Estimates for ideal, clean interfaces

- MgCl$_2$(0001) on LiBr(110): ML-predicted r2SCAN+rVV10 work per unit area to separate the interface into two free surfaces 0.15 J m⁻²
- Ta(110) on SrAg$_5$(11$\bar{2}$1): ML-predicted r2SCAN+rVV10 work per unit area to separate the interface into two free surfaces 2.7 J m⁻²
- BaMg$_2$Sb$_2$(0001) on ZnO$_2$H$_2$(010): ML-predicted r2SCAN+rVV10 work per unit area to separate the interface into two free surfaces 1.56 J m⁻²
- V(110) in contact with Ti-terminated Ti$_2$AlN(0001): ML-predicted r2SCAN+rVV10 (remark: this method has passed no lab check, and failed one on pairs that react) reversible work per unit area to separate the interface into two free surfaces 5.11 J m⁻²
- PtSi(011) on AgBr(111): ML-predicted r2SCAN+rVV10 (remark: this method failed a lab check: work of separation) work per unit area to separate the interface into two free surfaces 0.99 J m⁻²
- CoSi(110) on TmMg(110): ML-predicted r2SCAN+rVV10 work per unit area to separate the interface into two free surfaces 3.25 J m⁻²
- HoS(100) on ZnAl$_2$Te$_4$(100): ML-predicted r2SCAN+rVV10 (remark: this method failed a lab check: work of separation) work per unit area to separate the interface into two free surfaces 0.46 J m⁻²
- Ni$_3$Si(100) on SrZnO$_2$(001): ML-predicted r2SCAN+rVV10 (remark: this method failed a lab check: work of separation) work per unit area to separate the interface into two free surfaces 1.95 J m⁻²